Compound, Method, Result
BeS(110) on top of MgCl2(0001), ML-r2SCAN+rVV10 with HSE06 band edges, hole barrier from BeS into MgCl2 1.92 eV
SrF2(111) on top of CaMg2As2(0001), ML-r2SCAN+rVV10 with HSE06 band edges, hole barrier from SrF2 into CaMg2As2 -6.54 eV
Pnma LaInO3(110) on Fm-3m Xe(111), ML-r2SCAN+rVV10 with HSE06 band edges, hole barrier from LaInO3 into Xe 1.89 eV
"BaCu2Se2(100) on top of AlN(11-20), lattice match 2", ML-r2SCAN+rVV10 with HSE06 band edges, hole barrier from BaCu2Se2 into AlN 1.86 eV
"PbSe(111) on top of SnO2(101), lattice match 2", ML-r2SCAN+rVV10 with HSE06 band edges, hole barrier from PbSe into SnO2 3.20 eV
hexagonal ZnS(0001)A [4H polytype] on top of Sr2TiO4(001), ML-r2SCAN+rVV10 with HSE06 band edges, hole barrier from ZnS into Sr2TiO4 0.52 eV
"C2/m AlWO4(20-1) on Pm-3m BaSnO3(100), fit 2", ML-r2SCAN+rVV10 with HSE06 band edges, hole barrier from AlWO4 into BaSnO3 0.22 eV
cubic CdS(110) on top of ZnO(11-20), ML-r2SCAN+rVV10 with HSE06 band edges, hole barrier from CdS into ZnO 0.62 eV
hexagonal BN(0001) on top of AlS(0001) [P63/mmc], ML-r2SCAN+rVV10 with HSE06 band edges, hole barrier from BN into AlS -0.52 eV
B6As(10-11) on top of SiC(110) [F-43m], ML-r2SCAN+rVV10 with HSE06 band edges, hole barrier from B6As into SiC 0.04 eV
InGaAs2(100) [zincblende (110)] on top of MgS(100), ML-r2SCAN+rVV10 with HSE06 band edges, hole barrier from InGaAs2 into MgS 1.54 eV
Fm-3m Li2O(111) on Pnma SrHfO3(001), ML-r2SCAN+rVV10 with HSE06 band edges, hole barrier from Li2O into SrHfO3 0.87 eV